The following values are all machine-learning estimates of the named functional's results, rather than calculations or measurements. Some random noise has been added.

The complex binding energy (neutral defects, positive = bound) for interstitial Au next to interstitial O in diamond cubic Si (Fd-3m), according to ML-predicted DFT-HSE06, is 0.5 eV.
ML-predicted DFT-HSE06 predicts the vacancy-dopant cluster binding energy (amount by which the neutral cluster lies below all its isolated neutral parts) for a vacancy whose nearest neighbours include four In in α-Ge to be 4.11 eV.
Note on substitutional Sc on the Si site complexed with substitutional Sr on the Ge site in zincblende SiGe (No. 216, atomically ordered alloy): binding energy (positive if they attract) (between neutral defects) with ML-predicted DFT-HSE06 is 2.4 eV.
The table lists the ML-predicted DFT-HSE06 stepwise interstitial binding energy for a single Be3V defect in Si after capturing interstitial Li (remark: all defects neutral) as 1.61 eV.
The entry for an extra Hf atom between lattice sites added to a cluster of three Se substituted next to a vacancy in α-Ge records the ML-predicted DFT-HSE06 neutral-interstitial binding energy as about 2.7 eV.
[ML-predicted DFT-HSE06] The binding energy (positive if they attract) (between neutral defects) for the Mn–Nb complex (Mn_i–Nb_Si) in zinc-blende Si0.5Ge0.5 (an ordered alloy) is 1.13 eV.
The ML-predicted DFT-HSE06 functional places the binding energy (positive if they attract) (between neutral defects) for an indium–niobium defect pair (In_Si–Nb_i) in silicon at 1.8 eV.
Evaluating the total neutral-cluster binding energy for a vacancy whose nearest neighbours include three S and one Si in Ge with ML-predicted DFT-HSE06 gives 6.38 eV.
For Cr_i–As_Si in Si, we find the ML-predicted DFT-HSE06 binding energy for neutral defects (positive = bound) to be 0.0 eV.
Going by ML-predicted DFT-HSE06, the pairing energy for neutral defects (energy released on pairing) for substitutional Co next to Pt at an interstitial site in Si should be 1.6 eV.
If you need the pair binding energy for neutral pair from neutral constituents (energy released on pairing) for a defect pair of Hf in an interstitial position and substitutional O on the Si site in zinc-blende Si0.5Ge0.5 (F-43m, long-range-ordered alloy), ML-predicted DFT-HSE06 gives 3.11 eV.
Here the pair binding energy (neutral pair from neutral constituents, positive means attraction) for the Mo interstitial next to the B interstitial in diamond-cubic germanium is given by ML-predicted DFT-HSE06 as 1.9 eV.
The ML-predicted DFT-HSE06 value of the cluster binding energy (isolated neutral vacancy and dopants minus the neutral cluster) for a complex of one vacancy and one Ge and two N on adjoining lattice sites in elemental silicon-I is 5.3 eV.
